Machine-learning estimates, not calculations

Crystal; Symmetry; System; Method; Remark; Result
baddeleyite-type HfO2; -; sodium-vacancy pair (NaHf–VO); estimated hybrid DFT (HSE06); shallow levels aren't counted; (2-/-) CTL above the VBM 4.65 eV
3C-SiC; -; chlorine-chromium pair (Cl_C–Cr_i); ML-predicted hybrid DFT (HSE06); -; pairing energy for Cl_C^••• + Cr_i^•• -> (Cl_C-Cr_i)^••••• (> 0 is attractive) -2.38 eV
corundum (Al2O3); -; calcium-nitrogen pair (Ca_Al–N_i); ML-predicted hybrid DFT (HSE06); -; pairing energy for Fermi level at the valence band maximum (> 0 is attractive) 0.16 eV
CuAu-I ordered InGaAs2; -; scandium-tantalum pair (ScIn–TaGa), an ordered alloy; surrogate hybrid DFT (HSE06); -; pairing energy for Sc_In^× + Ta_Ga^× -> (Sc_In-Ta_Ga)^× (> 0 is attractive) 0.04 eV
sinoite (Si2N2O); -; copper-phosphorus pair (CuSi–PSi); ML-estimated hybrid DFT (HSE06); -; pairing energy for Fermi level at the conduction band minimum (> 0 is attractive) -1.87 eV
wurtzite GaN; P63mc; Cl on N's site next to Fe on Ga's site; ML-predicted hybrid DFT (HSE06); shallow levels aren't counted; (+/2+) CTL above the VBM 1.22 eV
2H-WSe2; -; lithium-scandium pair (LiW–ScW); ML-predicted hybrid DFT (HSE06); -; pairing energy for neutral defects (> 0 is attractive) 1.58 eV
α-quartz GeO2; P3121; Be on Ge's site next to Si on O's site; surrogate hybrid DFT (HSE06); shallow levels aren't counted; (4+/5+) CTL below the CBM 5.17 eV
diamond cubic Si; Fd-3m; As on Si's site next to interstitial Fe; estimated hybrid DFT (HSE06); -; pairing energy for As_Si^• + Fe_i^× + e⁻ -> (As_Si-Fe_i)^× (> 0 is attractive) 0.09 eV
cassiterite (SnO2); -; tungsten-vacancy pair (WSn–VO); ML-hybrid DFT (HSE06); -; pairing energy for Fermi level at the conduction band minimum (> 0 is attractive) 0.54 eV
wurtzite BeO; -; migration of the bromine interstitial, 1+ charge state; estimated DFT (r2SCAN); -; migration barrier 1.7 eV
InGaZnO4; P2/m; strontium-vacancy pair (SrZn–VZn), an ordered alloy; estimated hybrid DFT (HSE06); -; pairing energy for Sr_Zn^× + V_Zn′′ -> (Sr_Zn-V_Zn)′′ (> 0 is attractive) 0.45 eV
molybdenite (MoS2); P6_3/mmc; carbon-silicon pair (CS–SiS); surrogate hybrid DFT (HSE06); -; pairing energy for C_S^× + Si_S^× -> (C_S-Si_S)^× (> 0 is attractive) 1.4 eV
α-quartz SiO2; P3_221; cadmium-vacancy pair (CdSi–VO); surrogate hybrid DFT (HSE06); shallow levels aren't counted; (2-/-) CTL above the VBM 5.13 eV
wurtzite AlN; P63mc; Ti on Al's site next to interstitial Be; ML-estimated hybrid DFT (HSE06); shallow levels aren't counted; (-/0) CTL above the VBM 4.93 eV
ZrSiO4; I4_1/amd; lanthanum-niobium pair (LaZr–NbSi); estimated hybrid DFT (HSE06); shallow levels aren't counted; (-/0) CTL above the VBM 4.83 eV